Estimates only: a machine-learned model predicted what each named method would give, and no value below is a calculation or measurement. Some random noise has been added.

The stepwise interstitial binding energy obtained with ML-predicted HSE for a complex of one vacancy and four Sb on adjoining lattice sites in diamond-cubic Ge after capturing an extra vanadium atom between lattice sites (remark: all defects neutral) is about 1.2 eV.
The ML-predicted HSE data give the binding energy (positive if they attract) (between neutral defects) for interstitial Ag next to interstitial Fe in diamond-cubic Ge (Fd-3m) as about 0.5 eV.
Result for the interface between Li(110) and ZnO(10-10) containing phosphorus at 3/4 monolayer coverage (remark: this method failed a lab check: a work of adhesion's change between two substrates), ML-predicted r2SCAN+rVV10 level, relaxed separation work: 1.4 J/m².
Turning to substitutional bismuth on the Si site at the SiGe(001) face beneath a layer of MnSi (remark: an idealized interface), the ML-predicted r²SCAN minimum segregation energy (interface minus semiconductor interior, at the most favourable site) amounts to -0.4 eV.
For the binding energy (positive if they attract) (between neutral defects) for the Cd_Si-Te_Si complex in silicon, the ML-predicted HSE value is 2.5 eV.
Result for selenium at a site normally held by Si placed at the Ni3Ge-on-Si(001) interface (remark: an idealized interface), ML-predicted r²SCAN level, bulk-to-interface transfer energy (dopant energy at the best interface site minus that in the semiconductor): about -1.7 eV.
Going by ML-predicted r²SCAN, the segregation energy per dopant atom for gallium substituting for Si placed at the Gd3Si5-on-Si(110) interface (remark: an idealized interface) should be -1.2 eV.
The relaxed work of separation (impurity left on the energetically preferred surface) that ML-predicted r2SCAN+rVV10 assigns to Rh(111) on KBr(001) with oxygen at a dose of 4.1e14 cm^-2 where the two meet (remark: this method failed a lab check: a work of adhesion's change between two substrates) is 0.7 J/m².
If ML-predicted HSE is used for the arsenic–manganese complex (AsSi–MnSi) in zirconium orthosilicate (I41/amd, #141), the resulting binding energy (positive if they attract) (between neutral defects) is about 4.5 eV.
We consider TiNiGa on Ge(110) with a substitutional boron atom at the interface (remark: an idealized interface), for which the ML-predicted r²SCAN segregation energy (best interface site versus semiconductor bulk, negative values favour pile-up) is -0.83 eV.
We report the ML-predicted r2SCAN+rVV10 interfacial work of separation (both surfaces relaxed, impurity retained by the one that binds it more strongly) for a film of Au(111) on KCl(001) with an amount of chlorine equivalent to 0.62 ML at the interface (remark: this method failed a lab check: a work of adhesion's change between two substrates) as 0.35 J/m².
We consider Te on O's site next to interstitial N in monoclinic HfO2 (P21/c), for which the ML-predicted HSE Eb (isolated defects minus complex) for neutral defects is 2.7 eV.
This section concerns a single gold interstitial at the junction of W and Si(110) (remark: an idealized interface), whose dopant segregation energy (best interface site relative to the semiconductor interior, negative if the interface is preferred) in ML-predicted r²SCAN is -2.8 eV.
With ML-predicted r²SCAN, the bulk-to-interface segregation energy for sodium at an interstitial site at the interface of Mo3Ge (A15) on Si(110) (remark: an idealized interface) is about -2.0 eV.
We consider one carbon atom in place of a host Ge atom at the plane of contact between Y3Si5 and Ge(110) (remark: an idealized interface), for which the ML-predicted r²SCAN segregation energy is about -0.93 eV.
In the ML-predicted HSE description of Ca_Ge-Zn_Ge in zinc-blende Si0.5Ge0.5 (No. 216, ordered alloy), the complex binding energy (neutral defects, isolated defects minus complex) is 1.15 eV.
The ML-predicted r²SCAN data give the segregation energy (negative when the best interface site is more stable than a site inside the semiconductor) for the Hf2Cu/Si(110) interface with the arsenic-on-Si substitution (remark: an idealized interface) as about -0.8 eV.
With the ML-predicted HSE functional, the interstitial binding energy (relative to the existing neutral cluster and a distant neutral interstitial, positive if bound) for diamond-cubic Ge (Fd-3m) containing an interstitial nickel atom attached to a vacancy whose nearest neighbours include three C works out to 2.99 eV.
